Surrogate-model predictions

a film of BaAg5(0001) on BaZnOS(110) was studied in surrogate r2SCAN+rVV10 (remark: this method failed a lab check: work of separation), where its W_sep equals 1.3 J m-2.
Within surrogate r2SCAN+rVV10, P4/nmm ZrS(001) on Pm-3m RuAl(100) is found to have a W_sep of 3.2 J m-2.
a film of bcc W(100) on VP(10-10) was studied in surrogate r2SCAN+rVV10, where its W_sep equals 4.2 J m-2.
Within surrogate r2SCAN+rVV10, a film of CuS2(100) on RuS2(100) (remark: this method failed a lab check: work of separation) is found to have a W_sep of 1.3 J m-2.
Within surrogate r2SCAN+rVV10, a film of Sr(10-10) on Na(100) is found to have a W_sep of 0.5 J m-2.
Within surrogate r2SCAN+rVV10, a film of Pd(110) on Cs2TeBr6(111) (remark: this method failed a lab check: work of separation) is found to have a W_sep of 0.8 J m-2.
Within surrogate r2SCAN+rVV10, Ga(010) on Nb2C(01−12) (anti-CdI2 structure) (remark: this method has passed no lab check, and failed one on pairs that react) is found to have a W_sep of 3.3 J m-2.
Within surrogate r2SCAN+rVV10, Cu3Au(111) on BaSO4(100) (baryte structure) (remark: this method failed a lab check: a work of adhesion's change between two substrates) is found to have a W_sep of 0.5 J m-2.
Fm-3m Cu(100) on P-3m1 CaMg2N2(0001) was studied in surrogate r2SCAN+rVV10 (remark: this method failed a lab check: work of separation), where its W_sep equals 1.3 J m-2.
Within surrogate r2SCAN+rVV10, Pm-3m ThRh3(110) on Pm-3m PrMg(100) is found to have a W_sep of 4.1 J m-2.
a film of BaF2(110) on SrBi2O4(100) was studied in surrogate r2SCAN+rVV10, where its W_sep equals 0.4 J m-2.
Within surrogate r2SCAN+rVV10, P63/mcm Y5Si3(10-10) on Pnma HfSi(110) is found to have a W_sep of 2.4 J m-2.
Within surrogate r2SCAN+rVV10, a film of HfW2(110) on CsS(101) (remark: this method failed a lab check: work of separation) is found to have a W_sep of 1.3 J m-2.
Within surrogate r2SCAN+rVV10, a film of MoSi2(001) on RuSi(100) (remark: this method failed a lab check: work of separation) is found to have a W_sep of 4.2 J m-2.
Fm-3m Ir(100) on P4/mbm Ta3B2(110) was studied in surrogate r2SCAN+rVV10, where its W_sep equals 6.9 J m-2.
Within surrogate r2SCAN+rVV10, Re-terminated ReB2(0001) covered by Cu(111) (remark: this method has passed no lab check, and failed one on pairs that react) is found to have a W_sep of 4.1 J m-2.
P-62m SrP(10-10) on Ama2 Sr2SnS4(010) was studied in surrogate r2SCAN+rVV10, where its W_sep equals 1 J m-2.
LaPO4(001) covered by Pt(111) was studied in surrogate r2SCAN+rVV10 (remark: this method failed a lab check: a work of adhesion's change between two substrates), where its W_sep equals 0.9 J m-2.
Within surrogate r2SCAN+rVV10, a film of MgAs4(101) on Si3Ge(110) [diamond structure (100)] is found to have a W_sep of 1.4 J m-2.
Within surrogate r2SCAN+rVV10, a film of LiBr(100) on Bi2Te3(0001) is found to have a W_sep of 0.2 J m-2.
I4/mmm Pa(110) on P21/c LaVO4(010) was studied in surrogate r2SCAN+rVV10 (remark: this method failed a lab check: work of separation), where its W_sep equals 2.4 J m-2.
a film of MoP2(010) on Ti(10-10) was studied in surrogate r2SCAN+rVV10, where its W_sep equals 4.2 J m-2.
a film of MoP(10-11) on Re(0001) was studied in surrogate r2SCAN+rVV10, where its W_sep equals 4.6 J m-2.
Within surrogate r2SCAN+rVV10, a film of ZnRh2O4(110) on AlF3(11-20) is found to have a W_sep of 0.8 J m-2.
Fm-3m Ir2P(110) on Pm-3m TiRu(110) was studied in surrogate r2SCAN+rVV10, where its W_sep equals 4.8 J m-2.
Within surrogate r2SCAN+rVV10, a film of VFeSb(110) on YSF(10-10) is found to have a W_sep of 1.5 J m-2.
P63/mmc AuSn(10-11) on P42/mnm CoGa3(001) was studied in surrogate r2SCAN+rVV10, where its W_sep equals 2.1 J m-2.
a film of ZrNi3(10-10) on Nb(110) was studied in surrogate r2SCAN+rVV10, where its W_sep equals 4.5 J m-2.
a film of FeB(001) on SrPd5(10-10) was studied in surrogate r2SCAN+rVV10, where its W_sep equals 3.8 J m-2.
Within surrogate r2SCAN+rVV10, Ba(110) on MgWO4(010) (wolframite structure) (remark: this method failed a lab check: a work of adhesion's change between two substrates) is found to have a W_sep of 1.1 J m-2.
a film of VTc(100) on LaRu2(100) was studied in surrogate r2SCAN+rVV10, where its W_sep equals 4.9 J m-2.
Within surrogate r2SCAN+rVV10, Pm-3m TbHg(100) on Pnma IrGe(001) is found to have a W_sep of 3.7 J m-2.